Estimated by a model fitted to DFT

| formula | functional | work of separation W_sep [J m⁻²] |
|---|---|---|
| ruthenium(0001) on a bismuth iridate (100) substrate | ML-predicted r²SCAN+rVV10 | 2 |